Note: every value here is a machine-learned estimate of the named method's result; none was calculated or measured. Some random noise has been added.

Based on ML-r2SCAN, the best-site segregation energy for an extra sulfur atom between lattice sites in the interfacial region of scandium monogermanide (CrB type)/SiGe(001) (remark: an idealized interface) is estimated at -1.8 eV.
The interface segregation energy (referenced to the dopant inside the semiconductor, negative if the best interface site attracts it) obtained with ML-r2SCAN for antimony substituting for Si located at the silicon(001)/RhSb boundary (remark: an idealized interface) is -1.0 eV.
As for gadolinium monosilicide on germanium(001) with one titanium atom in an interstitial position at the interface (remark: an idealized interface), the segregation energy (negative when the best interface site is more stable than a site inside the semiconductor) with ML-r2SCAN comes out at about -2.40 eV.
Result for an interstitial nitrogen atom at an interface site in the tungsten (bcc)/silicon(111) stack (remark: an idealized interface), ML-r2SCAN level, best-site segregation energy: -1.8 eV.
